Estimated by a model fitted to DFT

Calculations on AlB₂(101̄2) on a NbRu(110) substrate with ML-estimated r2SCAN+rVV10 yield a work of separation of 4.25 J/m². With ML-estimated r2SCAN+rVV10, we obtain for AuSn(101̄0) on a tetragonal GeO₂(100) substrate (remark: this method failed a lab check: work of separation) a work of separation of 0.61 J/m². Calculations on P-3m1 Co2AlSi2(0001) on Cmcm Hf3AlN(021) with ML-estimated r2SCAN+rVV10 yield a work of separation of 3.81 J/m². With ML-estimated r2SCAN+rVV10, we obtain for ZrMo₂(110) on a LaZn(110) substrate a work of separation of 3.15 J/m². With ML-estimated r2SCAN+rVV10, we obtain for Fm-3m HfC(100) on Im-3m V(100) a work of separation of 3.51 J/m². Calculations on Au(111) on top of BaO-terminated cubic perovskite-structured BaSnO₃(001) with ML-estimated r2SCAN+rVV10 (remark: this method failed a lab check: a work of adhesion's change between two substrates) yield a work of separation of 0.58 J/m². With ML-estimated r2SCAN+rVV10, we obtain for TiCoSb(110) on a tetragonal GeO₂(110) substrate a work of separation of 1.43 J/m². Calculations on Zr₅Al₃C(101̄0) on a CsF(100) substrate with ML-estimated r2SCAN+rVV10 (remark: this method failed a lab check: work of separation) yield a work of separation of 0.66 J/m². With ML-estimated r2SCAN+rVV10, we obtain for Ti₂C(111) on an Al(111) substrate a work of separation of 3.71 J/m². Calculations on P4/mmm NbRu(111) on Pnma SrCaGe(100) with ML-estimated r2SCAN+rVV10 (remark: this method failed a lab check: work of separation) yield a work of separation of 2.02 J/m². Calculations on PtTe(0001) on a Ti₂C(111) substrate with ML-estimated r2SCAN+rVV10 yield a work of separation of 2.79 J/m². Calculations on R-3m NaLuS2(0001) on Pnma MoO3(100) with ML-estimated r2SCAN+rVV10 yield a work of separation of 0.64 J/m². With ML-estimated r2SCAN+rVV10, we obtain for CdF₂(110) on a Tl₂PtCl₆(110) substrate a work of separation of 0.33 J/m². With ML-estimated r2SCAN+rVV10, we obtain for Cmcm HfSi2(001) on Immm Nb3B4(001) a work of separation of 3.74 J/m². With ML-estimated r2SCAN+rVV10, we obtain for YPO₄(110) on a ZnF₂(100) substrate a work of separation of 1.91 J/m². With ML-estimated r2SCAN+rVV10, we obtain for Sr(111) on MoB(110) (α-MoB structure) (remark: this method has passed no lab check, and failed one on pairs that react) a work of separation of 2.12 J/m². With ML-estimated r2SCAN+rVV10, we obtain for Al(001) on top of ζ-Fe2N-structured W₂C(111) (remark: this method has passed no lab check, and failed one on pairs that react) a work of separation of 3.21 J/m². With ML-estimated r2SCAN+rVV10, we obtain for Pt₃Sn(111) on top of BaO-terminated cubic perovskite-structured BaSnO₃(001) (remark: this method failed a lab check: a work of adhesion's change between two substrates) a work of separation of 0.76 J/m². Calculations on Fm-3m DyH2(111) on Pmn21 AgCd2GaS4(110) with ML-estimated r2SCAN+rVV10 (remark: this method failed a lab check: work of separation) yield a work of separation of 1.21 J/m². With ML-estimated r2SCAN+rVV10, we obtain for P21/m PbTi3O7(001) on F-43m ZnS(110) a work of separation of 0.5 J/m². Calculations on Pm-3m ScPt(110) on C2/c Y2SiO5(20-1) with ML-estimated r2SCAN+rVV10 (remark: this method failed a lab check: work of separation) yield a work of separation of 1.48 J/m². With ML-estimated r2SCAN+rVV10, we obtain for Zr₃AlN(001) on a La₂SiO₅(100) substrate (remark: this method failed a lab check: work of separation) a work of separation of 1.39 J/m². Calculations on P-421m BaTe3(100) on R-3 Y6WO12(11-20) with ML-estimated r2SCAN+rVV10 yield a work of separation of 0.41 J/m². Calculations on Cr₅B₃(001) on a Pt(100) substrate with ML-estimated r2SCAN+rVV10 yield a work of separation of 6.31 J/m².